# Surrogate-model predictions for real and hypothetical materials (not calculations)

With ML-DFT (r2SCAN), we obtain for YbAu2Hg (space group Fm-3m) an optical reflectivity R at 450 nm of 64.5 %. Calculations on Sc5BSe5 (space group C2/m) with ML-DFT (r2SCAN) yield an optical reflectivity R at 450 nm of 29.6 %. Calculations on Sr2Pd4FeGe3 (strontium palladium iron germanide) (space group P-4m2) with ML-DFT (r2SCAN) yield an optical reflectivity R at 450 nm of 46.6 %. With ML-DFT (r2SCAN), we obtain for WFeNiSb (tungsten iron nickel antimonide) (space group P6/mmm) an optical reflectivity R at 450 nm of 51.8 %. Calculations on intermetallic VMgSn2 (space group I-42m) with ML-DFT (r2SCAN) yield an optical reflectivity R at 450 nm of 55.4 %. With ML-DFT (r2SCAN), we obtain for Ca6Ni4Pd11Si3Ti6 (space group R-3m) an optical reflectivity R at 450 nm of 51.1 %. Calculations on Ni8Zn2As (nickel zinc arsenide) (space group Immm) with ML-DFT (r2SCAN) yield an optical reflectivity R at 450 nm of 51.7 %. Calculations on intermetallic PtAgZn (space group P4/nmm) with ML-DFT (r2SCAN) yield an optical reflectivity R at 450 nm of 53.9 %.